Formula	Space group	Theory	net magnetization [Bohr magnetons per atom]
Ce2Zn3Ge6	Cmcm	ML-r2SCAN	0.001
Bi1 O3 Sb3	P-31m, No. 162	ML-r2SCAN+D4	0.000